Machine-learning estimates, not calculations

With ML-r²SCAN+rVV10, we obtain for tetragonal Cu2ZnGeSe4(103) covered by hexagonal Ti2AlC(0001) (remark: this method failed a lab check: work of separation) an interfacial work of separation of 3.36 J/m^2.

With ML-r²SCAN+rVV10, we obtain for pyrite-type PdSb2(100) covered by rock-salt GdSb(100) an interfacial work of separation of 1.37 J/m^2.

With ML-r²SCAN+rVV10, we obtain for stannite Cu2CdGeTe4(103) covered by α-Al(100) (remark: this method failed a lab check: work of separation) an interfacial work of separation of 1.01 J/m^2.

Calculations on orthorhombic InGaN2(010) [wurtzite (10-10)] covered by orthorhombic Ta3N5(110) with ML-r²SCAN+rVV10 yield an interfacial work of separation of 2.51 J/m^2.

Calculations on CsCl-type YbPd(110) covered by orthorhombic Co2Si(100) with ML-r²SCAN+rVV10 yield an interfacial work of separation of 2.79 J/m^2.

Calculations on rhombohedral CuGaO2(01-12) covered by tetragonal TiH2(112) with ML-r²SCAN+rVV10 (remark: this method failed a lab check: work of separation) yield an interfacial work of separation of 1.68 J/m^2.

Calculations on monoclinic ZnWO4(010) covered by tetragonal ZnCN2(110) with ML-r²SCAN+rVV10 yield an interfacial work of separation of 0.61 J/m^2.

Calculations on Hf(0001) on a brookite-structured TiO2(001) substrate with ML-r²SCAN+rVV10 (remark: this method failed a lab check: a work of adhesion's change between two substrates) yield an interfacial work of separation of 2.9 J/m^2.

Calculations on cubic Cu3NbSe4(110) covered by cubic Ba3SnO(100) with ML-r²SCAN+rVV10 (remark: this method failed a lab check: work of separation) yield an interfacial work of separation of 1.47 J/m^2.

Calculations on rock-salt NiO(100) covered by cubic LaTe(100) with ML-r²SCAN+rVV10 (remark: this method failed a lab check: work of separation) yield an interfacial work of separation of 0.77 J/m^2.

Calculations on α-Ti3AlC2(0001) covered by cubic ScPd3(110) with ML-r²SCAN+rVV10 yield an interfacial work of separation of 4.35 J/m^2.

With ML-r²SCAN+rVV10, we obtain for cubic Cu3TaSe4(100) covered by rhombohedral Ba2NF(10-14) an interfacial work of separation of 1.3 J/m^2.

Calculations on hcp Lu(0001) covered by tetragonal FePd(101) with ML-r²SCAN+rVV10 yield an interfacial work of separation of 3.72 J/m^2.

Calculations on hexagonal BaAgSb(0001) covered by cubic PbS(111) with ML-r²SCAN+rVV10 yield an interfacial work of separation of 0.76 J/m^2.

Calculations on tetragonal ZnGeP2(100) covered by perovskite CaSnO3(010) with ML-r²SCAN+rVV10 yield an interfacial work of separation of 1.41 J/m^2.

Calculations on rhombohedral KNdS2(0001) covered by rhombohedral SrSn2As2(0001) with ML-r²SCAN+rVV10 (remark: this method failed a lab check: work of separation) yield an interfacial work of separation of 0.33 J/m^2.

With ML-r²SCAN+rVV10, we obtain for Pm-3m TiRu(111) on Fd-3m HfMo2(110) an interfacial work of separation of 5.31 J/m^2.

With ML-r²SCAN+rVV10, we obtain for hexagonal Ti(0001) covered by hexagonal C(0001) an interfacial work of separation of 1.99 J/m^2.

Calculations on cubic LuMg(110) covered by cubic NbC(100) with ML-r²SCAN+rVV10 yield an interfacial work of separation of 2.71 J/m^2.

Calculations on tetragonal HfO2(100) covered by tetragonal SrO2(001) with ML-r²SCAN+rVV10 yield an interfacial work of separation of 1.37 J/m^2.

Calculations on trigonal CaI2(0001) covered by L12 ScRh3(110) with ML-r²SCAN+rVV10 (remark: this method failed a lab check: work of separation) yield an interfacial work of separation of 0.65 J/m^2.

Calculations on cubic TiCoSb(110) covered by cubic AgBr(110) with ML-r²SCAN+rVV10 yield an interfacial work of separation of 1.62 J/m^2.

With ML-r²SCAN+rVV10, we obtain for CuAu(101) on a Nb2O5(110) substrate (remark: this method failed a lab check: a work of adhesion's change between two substrates) an interfacial work of separation of 0.78 J/m^2.

With ML-r²SCAN+rVV10, we obtain for cubic PbTe(111) covered by hexagonal Ni3N(0001) (remark: this method failed a lab check: work of separation) an interfacial work of separation of 1.71 J/m^2.

Calculations on cubic YN(100) covered by orthorhombic YGe3(010) with ML-r²SCAN+rVV10 (remark: this method failed a lab check: work of separation) yield an interfacial work of separation of 1.13 J/m^2.

With ML-r²SCAN+rVV10, we obtain for monoclinic Pt3Si(110) covered by cementite-type Cr3C(001) an interfacial work of separation of 5.07 J/m^2.

With ML-r²SCAN+rVV10, we obtain for tetragonal CaMoO4(101) covered by tetragonal TiAl(101) (remark: this method failed a lab check: work of separation) an interfacial work of separation of 1.8 J/m^2.

Calculations on hexagonal YGa2(0001) covered by CsCl-type NdZn(100) with ML-r²SCAN+rVV10 yield an interfacial work of separation of 2.42 J/m^2.

With ML-r²SCAN+rVV10, we obtain for tetragonal NbP(001) covered by monoclinic NbAs2(001) an interfacial work of separation of 4.11 J/m^2.

Calculations on CsCl-type TlCl(110) covered by orthorhombic Ir3Si4(100) with ML-r²SCAN+rVV10 (remark: this method failed a lab check: work of separation) yield an interfacial work of separation of 0.83 J/m^2.

With ML-r²SCAN+rVV10, we obtain for tetragonal SrO2(001) covered by cubic KCl(100) an interfacial work of separation of 0.33 J/m^2.

Calculations on Pm-3m SmRh(100) on P42/nmc HfO2(001) with ML-r²SCAN+rVV10 (remark: this method failed a lab check: work of separation) yield an interfacial work of separation of 2.35 J/m^2.